Estimated by a model fitted to DFT

ML-r2SCAN predicts that interstitial Bi atoms in charge state +1 in polar orthorhombic HfO2 has a diffusion barrier of 1.53 eV.

estimated HSE06 gives vanadium migration by the interstitial mechanism in WSe2 [P63/mmc] (bulk 2H, charge 0) a migration barrier of 1.39 eV.

estimated r2SCAN gives S in interstitial configuration with charge -2 in GaSb [F-43m] (zinc-blende) a migration barrier of 1.2 eV.

ML-estimated r2SCAN gives Br migration by the vacancy mechanism in SnO [P4/nmm] (tetragonal, on O's site, paired with a vacancy of O, charge +3) a migration barrier of 1.41 eV.

ML-estimated r2SCAN gives Ni migration by the vacancy mechanism in La2O3 [P-3m1] (hexagonal, on La's site, paired with a vacancy of La, charge -2) a migration energy of 1.98 eV.

ML-estimated r2SCAN predicts that Sn_i in the +1 charge state in SiC (4H) has a kinetic barrier to long-range diffusion of 3.02 eV.

surrogate r2SCAN gives B migration by the interstitial mechanism in Ir [Fm-3m] (fcc) a hopping barrier for long-range diffusion of 1.4 eV.

ML-estimated r2SCAN gives C_Cd with a neighbouring V_Cd in charge state -2 in zinc-blende CdTe an activation energy for migration of 2.13 eV.

ML-estimated r2SCAN gives vanadium diffusing interstitially in zinc blende ZnTe (+2 charge state) a migration barrier of 1.24 eV.

ML-HSE06 gives the +1 state of interstitially diffusing Au in LiTaO3 (rhombohedral) a kinetic barrier to long-range diffusion of 1.28 eV.

ML-predicted r2SCAN gives the +2 state of substitutional Te on the O sublattice diffusing with a O vacancy in θ-Al2O3 a migration barrier of 3.02 eV.

estimated r2SCAN gives interstitial Si in the -2 charge state in Y2O3 [Ia-3] (bixbyite) an activation energy for migration of 1.57 eV.

estimated r2SCAN predicts that diffusing Fe interstitials in the +2 charge state in ZrO2 (tetragonal) has a migration barrier of 2.19 eV.

surrogate r2SCAN predicts that the interstitial S atom in the +2 charge state in GaP (zinc-blende) has a migration enthalpy of 1.12 eV.

ML-r2SCAN predicts that interstitially diffusing S [0] in GeO2 (rutile) has a kinetic barrier to long-range diffusion of 0.8 eV.

surrogate r2SCAN predicts that the +2 state of interstitial W in β-Ga2O3 has a migration barrier of 1.39 eV.

surrogate HSE06 gives the +3 state of interstitial Br in α-quartz SiO2 a migration barrier of 0.75 eV.

estimated r2SCAN gives mobile interstitial F in fluorite-type NiSi2 a migration barrier of 0.68 eV.

surrogate r2SCAN gives zirconium migration by the interstitial mechanism in GaN [P63mc] (wurtzite, charge +4) a rate-limiting migration barrier of 1.74 eV.

estimated HSE06 gives Sn migration by the interstitial mechanism in WS2 [P63/mmc] (bulk 2H, charge +2) a long-range migration barrier of 1.52 eV.

ML-predicted HSE06 predicts that Pt_int [+2] in rhombohedral LaAlO3 has an activation energy for migration of 1.99 eV.

ML-r2SCAN predicts that He in interstitial configuration in Pt [Fm-3m] (fcc) has a migration enthalpy of 0.64 eV.

estimated HSE06 predicts that mobile interstitial Sn carrying total charge +2 in AlAs [F-43m] (zinc-blende) has an activation energy for migration of 1.41 eV.

ML-r2SCAN predicts that diffusing Ta interstitials in charge state +2 in Hf0.5Zr0.5O2 in hafnia's polar orthorhombic form, with Hf and Zr in alternate (001) planes has a rate-limiting migration barrier of 2.41 eV.

surrogate r2SCAN gives the +2 state of mobile interstitial Ca in Y3Al5O12 [Ia-3d] (garnet) a migration barrier of 1.12 eV.

ML-r2SCAN gives the interstitial C atom, q = +2 in orthorhombic Si2N2O an activation energy for migration of 1.42 eV.

ML-estimated r2SCAN gives B in interstitial configuration in the -1 charge state in In0.5Ga0.5As, with In and Ga in alternate (001) planes (the real alloy is mostly random) a kinetic barrier to long-range diffusion of 0.96 eV.

ML-predicted r2SCAN predicts that Mg_Ti + V_Ti complex in TiSi2 [Fddd] (C54) has a migration barrier of 3.77 eV.

ML-HSE06 predicts that Au interstitial with charge -1 in Cu2O (cuprite) has a rate-limiting migration barrier of 0.36 eV.

ML-estimated HSE06 predicts that migration of interstitial S in YF3 [Pnma] (orthorhombic, charge +2) has a rate-limiting migration barrier of 1.37 eV.

estimated r2SCAN predicts that H hopping via vacancies in C [Fd-3m] (diamond-cubic, on C's site, paired with a vacancy of C, charge -1) has a long-range migration barrier of 4.07 eV.

surrogate r2SCAN predicts that vacancy-mediated C diffusion in GaAs [F-43m] (zinc-blende, on As's site, paired with a vacancy of As, charge 0) has a migration barrier of 2.54 eV.